# Learned estimates of DFT results for materials that may not exist (not first-principles results)

ML-r2SCAN+rVV10 gives triclinic C10H6N2O4S (#2) a mean electron mass of 6.4 m_e.

ML-r2SCAN predicts that orthorhombic RbV2O4(IO3)3 (#46) has a mean electron mass of 4.1 m_e.

ML-r2SCAN+U gives rhombohedral TlFe(CO3)(SeO3) (#146) a mean electron mass of 16.5 m_e.

ML-r2SCAN+U gives tetragonal NpNbF6 (#139) a mean electron mass of 5.1 m_e.

ML-r2SCAN+rVV10 predicts that tetragonal Tl4O(CO3) (#107) has a mean electron mass of 0.47 m_e.

ML-r2SCAN gives Y2Ti2O5Se2 (I4/mmm) a mean electron mass of 0.91 m_e.

ML-r2SCAN predicts that rhombohedral LaY(BO3)2 (#148) has a mean electron mass of 3.4 m_e.

ML-r2SCAN+U gives monoclinic Na3Mn(CO3)(BiO4) (#11) a mean electron mass of 0.91 m_e.